{"compound": "GaN (110) (F-43m)/K3OI (100) (Pm-3m) stack", "method": "ML-r²SCAN+rVV10", "shortest distance across the interface [Å]": 1.89}
{"compound": "Na2S (110) (Fm-3m)/Yb3Si5 (10-10) (P-62m) stack", "method": "ML-r²SCAN+rVV10", "shortest distance across the interface [Å]": 2.55}
{"compound": "GaS (0001) (P63/mmc)/Hf2Si (211) (I4/mcm) stack", "method": "ML-r²SCAN+rVV10", "shortest distance across the interface [Å]": 2.56}
{"compound": "IrO2 (110) (P42/mnm)/OsAl2 (001) (I4/mmm) stack", "method": "ML-r²SCAN+rVV10", "shortest distance across the interface [Å]": 1.75}
{"compound": "Ba3SiO5 (112) (I4/mcm)/Al4CO4 (010) (Cmc21) stack", "method": "ML-r²SCAN+rVV10", "shortest distance across the interface [Å]": 1.83}
{"compound": "Mo5Si3 (110) (I4/mcm)/CsCuO (100) (Cmcm) stack", "method": "ML-r²SCAN+rVV10", "shortest distance across the interface [Å]": 1.89}
{"compound": "HfRu (110) (Pm-3m)/Ga2O3 (01-12) (R-3c) stack", "method": "ML-r²SCAN+rVV10", "shortest distance across the interface [Å]": 2.09}
{"compound": "Pnma Ca3AsN(110) on Fd-3m ZnAl2S4(110), fit 2", "method": "ML-r²SCAN+rVV10", "shortest distance across the interface [Å]": 2.00}
{"compound": "NbRuSb (110) (F-43m)/BaWO4 (001) (I41/a) stack", "method": "ML-r²SCAN+rVV10", "shortest distance across the interface [Å]": 2.04}
{"compound": "I4/mmm PbF4(001) on R32 Ni3S2(10-11)", "method": "ML-r²SCAN+rVV10", "shortest distance across the interface [Å]": 1.84}
{"compound": "C2/c Y2GeO5(110) on P21/m HfS3(001)", "method": "ML-r²SCAN+rVV10", "shortest distance across the interface [Å]": 2.77}
{"compound": "Fd-3m LaPt2(111) on P63/mmc Ti2GaC(0001)", "method": "ML-r²SCAN+rVV10", "shortest distance across the interface [Å]": 2.61}
{"compound": "Pm-3n Nb3Au(111) on P-4m2 AlInP2(100) [zincblende (110)]", "method": "ML-r²SCAN+rVV10", "shortest distance across the interface [Å]": 2.43}
{"compound": "C (0001) (P63/mmc)/Pb3O4 (100) (Pbam) stack", "method": "ML-r²SCAN+rVV10", "shortest distance across the interface [Å]": 3.14}
{"compound": "HoMg (111) (Pm-3m)/BaNiO3 (10-10) (P63/mmc) stack", "method": "ML-r²SCAN+rVV10", "shortest distance across the interface [Å]": 1.96}
{"compound": "TaSi2 (0001) (P6422)/Ir3Si4 (100) (Pnma) stack", "method": "ML-r²SCAN+rVV10", "shortest distance across the interface [Å]": 2.34}
{"compound": "SrCaSi (001) (Pnma)/BaAgSb (10-10) (P63/mmc) stack", "method": "ML-r²SCAN+rVV10", "shortest distance across the interface [Å]": 2.58}
{"compound": "F-43m SiGe(110) on Pnnm FeP2(010)", "method": "ML-r²SCAN+rVV10", "shortest distance across the interface [Å]": 2.24}
{"compound": "HfW2 (110) (Fd-3m)/Cu (111) (Fm-3m) stack", "method": "ML-r²SCAN+rVV10", "shortest distance across the interface [Å]": 2.47}
{"compound": "GdScO3 (001) (Pnma)/InGaZnO4 (11-20) (R3m) stack", "method": "ML-r²SCAN+rVV10", "shortest distance across the interface [Å]": 1.91}
{"compound": "Zr2InN (0001) (P63/mmc)/AgInTe2 (110) (I-42d) stack", "method": "ML-r²SCAN+rVV10", "shortest distance across the interface [Å]": 2.79}
{"compound": "Ru (10-10) (P63/mmc)/SiO2 (10-10) (P3221) stack", "method": "ML-r²SCAN+rVV10", "shortest distance across the interface [Å]": 2.01}
{"compound": "InGaAs2 (001) (P-4m2) [zincblende (100)]/BaCu2Se2 (100) (Pnma) stack", "method": "ML-r²SCAN+rVV10", "shortest distance across the interface [Å]": 2.35}
{"compound": "HfSi2 (010) (Cmcm)/Ge2As2Te5 (0001) (P-3m1) stack", "method": "ML-r²SCAN+rVV10", "shortest distance across the interface [Å]": 2.79}